Predictions of a model fitted to DFT

With ML-DFT (r2SCAN), we obtain for Ti6IrTe2 (P-62m) a shear modulus of 63 GPa.
Calculations on ZrN on ZnTe(001) with ML-DFT (r2SCAN) yield an interface energy of 1.05 J/m².
With ML-DFT (r2SCAN), we obtain for rhombohedral La₂CoPd₃ (R3̄m, No. 166) a shear modulus of 29.1 GPa.
Calculations on ZrO₂ (100) (polar orthorhombic hafnia structure) covered by Sc (0001) with ML-r2SCAN+rVV10 (remark: this method failed a lab check) yield a work of separation of 2.84 J/m².
With ML-DFT (r2SCAN), we obtain for the (001) surface of monoclinic Nb₂Te (C2/m, No. 12) a work function of 3.75 eV.
With ML-DFT (r2SCAN), we obtain for the (10-11) surface of Ta2RuC (P63/mmc) a work function of 4.28 eV.
Calculations on monolayer PbI2 on Ga(010) with ML-r2SCAN+rVV10 yield a unrelaxed work of separation of 0.22 J/m².
Calculations on amorphous Se45Mg26Hf19B10 oxide with ML-r2SCAN+rVV10 (remark: a learned potential made the glass) yield a density of 4.87 g/cm³.